Crystal  Space group  System  Method  Remark  Result
strontium tungsten oxide (SrWO₄)  I4₁/a  neutral O vacancy defect, O-rich  ML-r2SCAN  -  E_form 5.66 eV
BrCl₅Rb₂  P2₁/m  -  ML-r²SCAN, averaged at 300 K, over all directions  -  ⟨m_h*⟩ 4.7 m_0
Al₂O₃/crystalline Re₃Ti interface, with 2 O/nm² at the interface  -  -  ML-r2SCAN  a learned potential made the glass  unrelaxed work of separation 2.43 J/m²
HfO₂/crystalline La₃RhN₄ interface  -  -  ML-r2SCAN  a learned potential made the glass  unrelaxed work of separation 2.35 J/m²
Cd₂HgMg₃Se₆  Fdd2  Cd vacancy defect, in the growth that favours it most  ML-r²SCAN with HSE06 band edges  further charges may be stable  midgap formation energy 1.81 eV
NbGa₃/Si (100) stack  -  -  ML-r2SCAN  -  interfacial energy per unit area (γ_int) 1.14 J/m²
Pa-3 PdAs2(111) on P21/c ZrO2(111)  -  -  ML-r²SCAN+rVV10 with HSE06 band edges  this method failed a lab check  n-type Schottky barrier 1.46 eV
F-43m GaSb(100) on Cmc21 Y3GaO6(110)  -  -  ML-r²SCAN+rVV10 with HSE06 band edges  -  valence band offset of GaSb with respect to Y₃GaO₆ 3.72 eV
monolayer Bi2Se3 on HfSiS  -  -  ML-r²SCAN+rVV10  -  unrelaxed work of separation W_sep 0.30 J/m²
GeNbTe₃  P3m1  -  ML-r²SCAN+D4  -  bulk modulus 29.8 GPa
monolayer ZrSe2 on PtTe  -  -  ML-r²SCAN+rVV10  -  unrelaxed work of separation W_sep 0.30 J/m²
dipotassium ditungstate (K₂W₂O₇)  Cmc2₁  -  ML-r²SCANh  without LO-TO splitting  ω_max(Γ) 977 cm⁻¹
Zr₄₇Ir₄₅Ta₈ glass  -  -  ML-r2SCAN  a learned potential made the glass  density (d) 12.43 g cm⁻³
Cu₄LiZn₈  I4/mmm  -  ML-r2SCAN  -  bulk modulus 104 GPa
amorphous Ga₃₁Sb₁₇Si₂₅S₂₇  -  -  ML-r²SCAN+D3  a learned potential made the glass  predicted band gap (tail states excluded) 1.53 eV
Pu₃S₈ScTl₄  R3̄m  Tl diffusing interstitially, ion charge: 1, path: the easiest  ML-r²SCAN+rVV10 on a learned potential's paths  -  activation energy for migration 0.33 eV
MgH₂ (100) (P4₂/mnm)/SrTiO₃ (100) (Pm3̄m)  -  -  ML-r²SCAN+rVV10  this method failed a lab check  work of separation W_sep 1.22 J/m²
MoAl5 on c-BN(001)  -  -  ML-r²SCAN with HSE06 band edges  this method failed a lab check  n-type Schottky barrier 2.85 eV
AuSn (101̄0) (P6₃/mmc) on PdS₂ (001) (Pbca)  -  -  ML-r²SCAN+rVV10 with HSE06 band edges  this method failed a lab check  n-type Schottky barrier 0.26 eV
Ge3Pb5  I4/m  -  ML-r2SCAN  -  bulk modulus 41.0 GPa
BiLa₅Sn₂  I4/mcm  -  ML-r²SCAN+rVV10  -  enthalpy of formation -0.87 eV/atom
P₃SiW  P3̄m1  (0001) surface  ML-r2SCAN  -  ionization potential 5.50 eV
Li₄NbO₁₂V₃  R3  -  ML-r²SCANh  -  optical permittivity ε_opt 4.56
amorphous 64.9SiO₂–28.4Al₂O₃–6.8B₂O₃ (mol%)  -  -  ML-r2SCAN  a learned potential made the glass  dielectric constant κ (static) 5.16
As₁₂O₂₀Os  I23  -  ML-PBEsol  -  predicted bandgap 0.61 eV
Ta11Ru4  P42/mnm  -  ML-r2SCAN  -  shear elastic modulus 102 GPa
SrScFeTeO7  P1  -  ML-r2SCAN  -  average electron effective mass 7.8 m_0
amorphous Nb58Te18Zn15Ta9 oxide  -  -  ML-r2SCAN  a learned potential made the glass  dielectric constant κ (static) 22.5
NiRb₂SbSe₄  I4̄  (213) surface  ML-r2SCAN  -  surface energy per unit area 0.19 J/m²
MoNi₂O₆V  P1̄  -  ML-r²SCAN+U  -  shear elastic modulus 77 GPa
In0.125Ga0.875As0.1875Sb0.8125/Al0.5Ga0.5Sb on In0.875Al0.125As(001)  -  -  ML-HSE06 with spin–orbit coupling  this method failed a lab check  conduction band offset of Al₀.₅Ga₀.₅Sb with respect to In₀.₁₂₅Ga₀.₈₇₅As₀.₁₈₇₅Sb₀.₈₁₂₅ 0.56 eV
F₁₂InK₂NaZn₄  Imm2  -  ML-HSE06  -  predicted bandgap 4.90 eV